Estimated by a model fitted to DFT

Crystal & Functional & Remark & Work of separation per unit area [J m⁻²] \\
\hline
BaNb$_4$O$_6$(001)/Ni$_3$P(110) & ML-estimated r²SCAN+rVV10 & - & 1.62 \\
Fm-3m Cu(100) on Cmc21 Ge2ON2(010) & ML-estimated r²SCAN+rVV10 & this method failed a lab check: work of separation & 2 \\
Nb$_3$Sn(110)/Ir(110) & ML-estimated r²SCAN+rVV10 & - & 6.39 \\
Mo$_2$N(100)/Nb(110) & ML-estimated r²SCAN+rVV10 & - & 4.37 \\
PbS(100)/NiO(100) & ML-estimated r²SCAN+rVV10 & - & 0.78 \\
cubic ZrO$_2$(111)/TbPO$_4$(100) & ML-estimated r²SCAN+rVV10 & - & 1.27 \\
SrAgP(10$\bar{1}$0)/KHoS$_2$(10$\bar{1}$4) & ML-estimated r²SCAN+rVV10 & - & 0.76 \\
PtTe(0001)/SiTe$_2$(10$\bar{1}$0) & ML-estimated r²SCAN+rVV10 & - & 0.33 \\